Surrogate-model predictions

Compound & Symmetry & System & Method & Remark & Result \\
\hline
hexagonal La2O3 & P-3m1 & Cu on La's site next to Li on La's site & ML-HSE06 & - & Fermi-level-dependent binding energy at the conduction band's bottom -0.36 eV \\
BeO & - & vacancy-assisted Na on Be sites (with V_Be) with charge -3, wurtzite & estimated HSE06 & - & activation energy for migration 2.22 eV \\
zinc-blende GaAs & - & Mo_Ga-S_As complex & ML-estimated HSE06 & shallow levels aren't counted & transition level above valence band (+1/0) 0.72 eV \\
HfO2 & P21/c & migration of interstitial In, monoclinic, charge +1 & ML-predicted r2SCAN & - & migration energy 2.18 eV \\
BAs & F-43m & migration of interstitial titanium, zinc-blende, charge +3 & ML-estimated r2SCAN & - & long-range migration barrier 2.61 eV \\
bulk 2H-MoS2 & - & one In atom in place of a host Mo atom as a nearest neighbour of the W-on-Mo substitution & estimated HSE06 & - & binding energy of the neutral pair -0.08 eV \\
beta-Si3N4 & - & interstitial Mn next to interstitial O & estimated HSE06 & - & binding energy for E_F pinned at the valence band's top 0.88 eV \\
Sc2O3 & Ia-3 & carbon hopping via vacancies, bixbyite, on O's site, paired with a vacancy of O, charge 0 & ML-estimated r2SCAN & - & migration barrier 2.09 eV \\
wurtzite GaN & - & Si_N-Li_i complex & surrogate HSE06 & - & complex binding energy, Si_N(+1) + Li_i(+1) → Si_N–Li_i(+2) -0.03 eV \\
InP & F-43m & Cr migration by the interstitial mechanism, zinc-blende, charge 0 & estimated HSE06 & - & activation energy for migration 0.79 eV \\
HfZrO4 & Pc & vacant Zr site next to the Se_O substitutional defect, an ordered alloy & ML-predicted HSE06 & shallow levels aren't counted & ε(0/-2) referenced to the valence band edge 2.49 eV \\
h-BN & P63/mmc & nearest-neighbor pair of a K_i interstitial and iron on the boron site & estimated HSE06 & - & complex binding energy for total charge -1 1.77 eV \\
diamond cubic Si & Fd-3m & In_Si-Pd_Si pair & ML-estimated HSE06 & - & pair binding energy for a Fermi level at the valence band's top 1.26 eV \\
rutile GeO2 & - & first-neighbour pair formed by Zn on the Ge sublattice and the Mg-on-Ge substitution & ML-predicted HSE06 & shallow levels aren't counted & energy of the -1/-2 transition above the valence band top 1.36 eV \\
bixbyite In2O3 & - & I atom at an interstitial site with charge +1 & estimated r2SCAN & - & migration barrier 1.17 eV \\
diamond-cubic Ge & Fd-3m & nearest-neighbour pair of one Mo atom in place of a host Ge atom and one Pd atom in place of a host Ge atom & ML-estimated HSE06 & shallow levels aren't counted & transition level for +1/0 relative to the VBM 0.09 eV \\
InGaZnO4 & P2/m & Be substituting for Ga paired with Hf substituting for Ga, an ordered alloy & estimated HSE06 & - & neutral-state association energy 2.78 eV \\
hafnon, HfSiO4 & - & complex of Cu at an interstitial site and N on the O sublattice at nearest-neighbour separation & ML-HSE06 & - & complex binding energy with E_F at mid-gap 1.21 eV \\
α-Al2O3 & R-3c & nearest-neighbor pair of interstitial H and interstitial C & ML-HSE06 & shallow levels aren't counted & transition level above valence band (+2/+1) 2.73 eV \\
4H-SiC & P63mc & Si on C's site next to a vacancy of Si & surrogate HSE06 & - & pair binding energy at total charge +1 3.18 eV \\
wurtzite AlN & - & nearest-neighbour pair of an interstitial N atom and Te substituting for N & estimated HSE06 & shallow levels aren't counted & transition level above valence band (+2/+1) 1.79 eV \\
α-SnO & - & Lu on Sn's site next to W on Sn's site & ML-estimated HSE06 & - & binding energy (positive if they attract) (between neutral defects) 0.96 eV \\
zinc-blende ZnS & - & 1NN complex of a single P atom replacing Zn with the Zn vacancy & estimated HSE06 & - & pair binding energy at total charge -1 1.11 eV \\
GaP & F-43m & migration of interstitial sulfur, zinc-blende, charge +1 & estimated HSE06 & - & migration barrier 1.23 eV \\
fluorite CaF2 & - & Re_Ca with a neighbouring V_Ca with charge -2 & ML-estimated r2SCAN & - & migration barrier 2.44 eV \\
ZnO & - & Re substituting Zn and migrating via a Zn vacancy with charge -1, wurtzite & estimated r2SCAN & - & energy barrier for diffusion (excluding formation) 1.77 eV \\
rhombohedral LaAlO3 & R-3c & nearest-neighbour configuration of Cu occupying one Al site and an extra Fe atom between lattice sites & surrogate HSE06 & - & charge-conserving binding energy for Cu_Al(0) + Fe_i(+4) → Cu_Al–Fe_i(+4) 0.73 eV \\
LiTaO3 & R3c & vacancy-mediated I diffusion, rhombohedral, on O's site, paired with a vacancy of O, charge +1 & ML-estimated r2SCAN & - & migration energy 3.39 eV \\
quartz (SiO2) & P3221 & Ga_Si-P_O pair & ML-estimated HSE06 & - & pair binding energy (Ga_Si(+1) + P_O(+3) → Ga_Si–P_O(+4)) 5.92 eV \\
β-Ga2O3 & - & substitutional Te on the O sublattice beside a Sc atom occupying a Ga site & estimated HSE06 & - & complex binding energy, Sc_Ga(0) + Te_O(+2) → Sc_Ga–Te_O(+2) 0.17 eV \\
monoclinic ZrO2 & - & nearest-neighbor pair of Y substituting for Zr and a Sn atom occupying a Zr site & ML-HSE06 & - & neutral-state association energy 0.29 eV \\
zinc-blende GaSb & - & interstitial Mn in charge state +2 & estimated r2SCAN & - & migration barrier 0.63 eV \\